{"formula": "Cu(111) with a Sn(110) overlayer", "xc": "ML-r²SCAN+rVV10", "remark": "this method failed a lab check", "interfacial work of separation [J/m^2]": 2.15}
{"formula": "C2/m NbTe2(20-1) on Cmc21 Gd3GaO6(110)", "xc": "ML-r²SCAN+rVV10", "remark": "this method failed a lab check", "interfacial work of separation [J/m^2]": 0.41}
{"formula": "LiAlSi(110) with a ZrSi₂(001) overlayer", "xc": "ML-r²SCAN+rVV10", "remark": "this method failed a lab check", "interfacial work of separation [J/m^2]": 1.62}
{"formula": "FeAs₂(001) with a ScAl₃(111) overlayer", "xc": "ML-r²SCAN+rVV10", "remark": "this method failed a lab check", "interfacial work of separation [J/m^2]": 2.72}
{"formula": "Cmc21 BaZnF4(110) on Pm-3m TmTl(110)", "xc": "ML-r²SCAN+rVV10", "remark": "this method failed a lab check", "interfacial work of separation [J/m^2]": 1.92}
{"formula": "P6/mmm SrAg5(0001) on Pnnm Bi2O2S(021)", "xc": "ML-r²SCAN+rVV10", "remark": "this method failed a lab check", "interfacial work of separation [J/m^2]": 0.99}
{"formula": "TlSe(110) with a FeNi₃(111) overlayer", "xc": "ML-r²SCAN+rVV10", "remark": "this method failed a lab check", "interfacial work of separation [J/m^2]": 1.47}
{"formula": "MgS(100) with a RbCaF₃(110) overlayer, fit 2", "xc": "ML-r²SCAN+rVV10", "remark": "this method failed a lab check", "interfacial work of separation [J/m^2]": 0.73}